{"formula": "triclinic Ac2Ge2O7", "sg": "P-1, No. 2", "xc": "ML-r²SCAN", "modulus of elasticity in shear [GPa]": 36.2}